Every entry in this file is a machine-learned estimate of what the listed functional would return, not a calculated or measured result. Some random noise has been added.

What does ML-estimated r2SCAN give for the interfacial segregation energy of the Co interstitial at the plane of contact between TaSi2 and Ge(111) (remark: an idealized interface)? -3.0 eV.
Within ML-estimated r2SCAN, the best-site segregation energy for substitutional Mg on the Si site at the boundary between Si(111) and a film of Y2In (relaxed from COD 1539401) (remark: an idealized interface) comes to about -3.2 eV.
In the case of an extra Li atom between lattice sites in the first coordination shell of interstitial Fe in rutile SnO2, the defect binding energy (pair and separate parts all uncharged, positive means bound) from ML-estimated HSE06 is about 0.55 eV.
The predicted relaxed separation energy per unit area for the W(110)/ZrC(001) (rock salt structure) interface with an amount of C equivalent to 1.00 ML (remark: this method has passed no lab check, and failed one on pairs that react), using ML-estimated r2SCAN+rVV10, is 3.1 J/m².
In this work, the defect-pair binding energy (all species neutral, positive for attraction) for one Ga atom in place of a host Si atom in the first coordination shell of a single Zn interstitial in SiGe (F-43m) at the ML-estimated HSE06 level is 1.73 eV.
Question: For Se on a host lattice site at the boundary between Ge(110) and a film of Ir2Si (remark: an idealized interface), what is the interface segregation energy (referenced to the dopant inside the semiconductor, negative if the best interface site attracts it) in ML-estimated r2SCAN? Answer: about -2.10 eV.
Within ML-estimated HSE06, the pair binding energy (energy of the isolated neutral defects minus that of the neutral pair) for a single Ag atom replacing Si immediately neighbouring the Cr_i defect in zircon, ZrSiO4 comes to 7.14 eV.
Applied to an extra Zn atom between lattice sites at the interface of Pt3Si on SiGe(001) (remark: an idealized interface), ML-estimated r2SCAN gives the interfacial segregation energy (energy at the preferred interface site, taking the semiconductor interior as zero) as -2.3 eV.
With the ML-estimated r2SCAN functional, the relaxed separation work for Sn(100) on 4H-type SiC(11-20) with 0.92 ML of S where the two meet (remark: not checked against measurements) works out to about 0.3 J/m2.
Using ML-estimated HSE06, we find that the binding energy (energy released when two neutral defects form a neutral pair) for the nearest-neighbour configuration of substitutional O on the Te site and the Pd interstitial in zinc-blende ZnTe is 0.60 eV.
ML-estimated r2SCAN+rVV10 predicts the work of adhesion (energy per area to part the interface into relaxed surfaces, leaving the impurity where the energy is lower) for a film of Mo(110) on Si-ended FeSi-type CoSi(111) with C at 4.0 atoms per nm² at the interface (remark: this method has passed no lab check, and failed one on pairs that react) to be 4.1 J/m2.
Note on Ir(001) on LiTaO3(10-10) (lithium niobate structure) with a sheet density of 1.1e15 B atoms per cm² between them (remark: this method failed a lab check: a work of adhesion's change between two substrates): relaxed work of separation with ML-estimated r2SCAN+rVV10 is about 2.2 J/m².
The ML-estimated r2SCAN data give the best-site segregation energy (interface minus semiconductor interior) for the TaC/Si(110) interface with the Mg_Si substitutional defect (remark: an idealized interface) as -2.76 eV.
Within ML-estimated HSE06, the binding energy (separated minus paired, all defects neutral) for vanadium occupying one Si site adjacent to La on the Si sublattice in SiGe, ordered as zinc blende (the real alloy is random) comes to 1.96 eV.
For the Sn(100)/WSi2(001) (molybdenum disilicide structure) interface after the addition of H at 1/3 monolayer coverage (remark: this method has passed no lab check, and failed one on pairs that react), the relaxed adhesion energy (work per area to split the interface, minimized over which surface keeps the impurity) at the ML-estimated r2SCAN+rVV10 level of theory is about 1.83 J/m2.
The ML-estimated HSE06 binding energy (cost of moving the two defects far apart, all species neutral) for a defect pair in polar orthorhombic HfO2 with P at a site normally held by Hf next to substitutional Cd on the Hf site is about 5.1 eV.
Within the ML-estimated r2SCAN approximation, the work of separation (relaxed separated slabs minus the joined interface, per unit area, with the impurity on its preferred side) for B-ended ZrB2(0001) (aluminium diboride structure) covered first with O at a coverage of 1.14 ML and then with Pb(111) (remark: not checked against measurements) takes the value about 0.11 J/m².
If you need the defect binding energy (pair and separate parts all uncharged, positive means bound) for Li occupying one Be site next to one S atom in place of a host O atom in wurtzite BeO, ML-estimated HSE06 gives about 1.0 eV.
